Machine-learning estimates, not calculations

Compound  Symmetry  System  Method  Remark  Result
diamond cubic Si  Fd-3m  interstitial Li next to interstitial Li  ML-HSE06  shallow levels aren't counted  transition level below conduction band (+2/0) 0.18 eV
wurtzite GaN  -  single F interstitial and one C atom in place of a host N atom on neighbouring sites  ML-predicted HSE06  -  defect-pair binding energy for C_N(-1) + F_i(-1) → C_N–F_i(-2) -0.46 eV
wurtzite ZnO  -  hafnium substituting for zinc beside a Cu_Zn substitution  ML-predicted HSE06  -  binding energy for all-neutral constituents 0.81 eV
CuAu-type InGaAs2  -  Mn_Ga-Nb_Ga complex, an ordered alloy  surrogate HSE06  shallow levels aren't counted  thermodynamic charge transition level (+1/-1) from the valence band 0.58 eV
bixbyite In2O3  -  Ni interstitial carrying total charge +4  surrogate r2SCAN  -  rate-limiting migration barrier 1.68 eV
w-AlN  -  As_N-Ge_Al complex  surrogate HSE06  -  binding energy with the Fermi level at mid-gap 0.43 eV
Hf0.5Zr0.5O2 in hafnia's polar orthorhombic form, with Hf and Zr in alternate (001) planes  -  single Si atom replacing O and Ta substituting for Hf on neighbouring sites  ML-estimated HSE06  -  binding energy of the +7 complex -0.33 eV
zinc-blende GaAs  -  complex of a calcium atom occupying a gallium site and a gallium interstitial  ML-predicted HSE06  shallow levels aren't counted  transition level above valence band (+2/0) 0.87 eV
zinc-blende AlAs  -  W-on-Al substitution and substitutional B on the Al site side by side  ML-estimated HSE06  shallow levels aren't counted  location of ε(+1/0) above the valence band edge 1.45 eV
Ge-I  -  interstitial O atom paired with an extra N atom between lattice sites at nearest-neighbour distance  ML-predicted HSE06  -  binding energy associated with N_i(-1) + O_i(0) → N_i–O_i(-1) 0.93 eV
4H-SiC  -  Mn_i defect and S on the Si sublattice on neighbouring sites  ML-HSE06  -  defect-pair binding energy for S_Si(0) + Mn_i(0) → S_Si–Mn_i(0) 1.45 eV
wurtzite BeO  P63mc  N substituting for O paired with a Re_Be substitution  surrogate HSE06  shallow levels aren't counted  thermodynamic charge transition level (0/-1) from the valence band 7.36 eV
theta-Al2O3  -  substitutional Na on the Al site adjacent to substitutional Na on the Al site  ML-HSE06  shallow levels aren't counted  transition level above valence band (+1/0) 0.28 eV
zinc-blende InP  -  C_P-Cu_In complex  ML-estimated HSE06  -  binding energy (positive if they attract) (Fermi level at mid-gap) -0.45 eV
rhombohedral LaAlO3  R-3c  first-neighbour pair formed by the Na_La substitutional defect and the Al_O substitutional defect  estimated HSE06  shallow levels aren't counted  position of the -1/-2 level above the VBM 3.87 eV
β-Si3N4  -  Ag_Si-As_Si pair  ML-HSE06  -  binding energy in the neutral charge state 4.01 eV
monoclinic HfO2  -  Te on the O sublattice in the first coordination shell of Ag on the Hf sublattice  ML-predicted HSE06  shallow levels aren't counted  position of the +7/+5 level above the VBM 0.04 eV
cubic GaP  -  1NN complex of O occupying one P site with W on the Ga sublattice  ML-HSE06  -  charge-conserving binding energy for O_P(+1) + W_Ga(+1) → O_P–W_Ga(+2) 0.3 eV
β-Ga2O3  -  Ga on O's site next to Sr on Ga's site  ML-HSE06  shallow levels aren't counted  transition level above valence band (0/-1) 3.63 eV
TiO2  P42/mnm  diffusing In interstitials in charge state +1, rutile  estimated r2SCAN  -  migration barrier 1.19 eV
cubic Y2O3  Ia-3  substitutional aluminum on the yttrium sublattice paired with beryllium substituting for yttrium  surrogate HSE06  shallow levels aren't counted  location of ε(0/-1) above the valence band edge 1.48 eV
InGaZnO4  P2/m  one Mg atom in place of a host Zn atom paired with La occupying one In site at nearest-neighbour distance, an ordered alloy  ML-predicted HSE06  shallow levels aren't counted  location of ε(+1/0) above the valence band edge 0.16 eV
quartz-type GeO2  -  Ca_Ge-Mn_i pair  surrogate HSE06  -  pair binding energy for a Fermi level at the conduction band's bottom 1.04 eV
monoclinic ZrO2  -  Fe on Zr's site next to Ga on Zr's site  surrogate HSE06  -  binding energy (positive if they attract) (Fe_Zr(+1) + Ga_Zr(0) → Fe_Zr–Ga_Zr(+1)) 0.49 eV